Wherever a method is named below, the value is a machine-learned estimate of what it would give, not a calculation or measurement. Some random noise has been added.

Our ML-estimated HSE06 estimate of the pair dissociation energy (energy needed to split the neutral pair into isolated neutral defects) for the nearest-neighbour pair of one Au atom in an interstitial position and the Sr_Al substitutional defect in wurtzite AlN is about 1.83 eV.
Modelling an extra Pd atom between lattice sites adjacent to W on the Ge sublattice in Ge with ML-estimated HSE06, one finds that the association energy (energy released on pairing, with all species neutral) is about 1.5 eV.
At the ML-estimated HSE06 level, the pair binding energy (energy of the isolated neutral defects minus that of the neutral pair) for a single Li interstitial and an interstitial Mo atom in adjacent positions in the La2O3 (P-3m1) lattice is 1.2 eV.
Going by ML-estimated HSE06, the neutral-state binding energy for an interstitial Pt atom paired with one Li atom in an interstitial position at nearest-neighbour distance in zinc-blende ZnSe should be 1.3 eV.
Next is a single Mo interstitial at the Sn (white tin)/Si(110) interface (remark: an idealized interface), where ML-estimated r2SCAN puts the segregation energy (minimum dopant energy over interface sites minus its energy within the semiconductor) at -1.9 eV.
For a system consisting of the first-neighbour pair formed by the Ti interstitial and a single Li interstitial in monoclinic ZrO2, the ML-estimated HSE06 pairing energy (isolated neutral defects minus neutral pair, positive if bound) is 0.8 eV.
At the ML-estimated HSE06 level, the interstitial trapping energy for the complex formed when an interstitial Ru atom joins a vacant site bordered by four Bi in substitutional positions in Ge (Fd-3m) (remark: all defects neutral) is 0.7 eV.
The table lists the ML-estimated r2SCAN+rVV10 relaxed separation work for Ir(111) bonded to HfO2(110) (polar orthorhombic hafnia structure) with 1.2e15 S atoms per square centimetre in between (remark: this method failed a lab check: a work of adhesion's change between two substrates) as about 0.6 J/m².
Turning to an interface between Na and Ge(111) containing Ni at an interstitial site (remark: an idealized interface), the ML-estimated r2SCAN interface segregation energy amounts to -1.16 eV.
For the complex binding energy (sum of the two neutral formation energies minus that of the neutral pair) for an extra Sc atom between lattice sites and an extra Co atom between lattice sites on neighbouring sites in silicon, the ML-estimated HSE06 value is about 1.47 eV.
The ML-estimated r2SCAN number for the segregation energy per dopant atom of an interface between Hf3Ge2 and Ge(110) containing interstitial Mo (remark: an idealized interface) is -2.80 eV.
With the ML-estimated HSE06 functional, the pairing energy (isolated neutral defects minus neutral pair, positive if bound) for the Mn interstitial adjacent to a single Zn atom replacing Ge in SiGe (F-43m) works out to about 1.76 eV.
The ML-estimated HSE06 result for the pair binding energy (neutral charge states, negative if unbound) of one Ga atom in place of a host Si atom paired with the Pt_Ge substitutional defect at nearest-neighbour distance in SiGe (F-43m) is about -0.3 eV.
When the defect in silicon made by adding an extra Ru atom between lattice sites to the Al2V cluster is treated with ML-estimated HSE06, the sequential binding energy (energy with which the preformed neutral cluster holds one further neutral interstitial) is 3.1 eV.
The table lists the ML-estimated r2SCAN dopant segregation energy for interstitial B located at the Si(001)/amorphous Zn0.7Zr0.3O1.3 boundary (remark: an idealized interface; a learned potential made the glass) as about -3.0 eV.
For a system consisting of one Cu atom in an interstitial position and the Pd_i defect on neighbouring sites in WSe2 (P63/mmc) (remark: all defects neutral), the ML-estimated HSE06 binding energy is 0.5 eV.
For Si on the As sublattice immediately neighbouring the Nb interstitial in zinc-blende BAs, ML-estimated HSE06 gives the association energy (energy released on pairing, with all species neutral) as 2.10 eV.
